Rough figures, taken from calculations and perturbed at random

1. α-Al2O3, silicon at an aluminum site paired with an Y_Al substitution: approximate HSE06 (remark: Si_Al–Y_Al(-3) may not be converged; some electrons of Si_Al–Y_Al(-3) may be the host's own) transition level for -1/-3 relative to the VBM 7.4 eV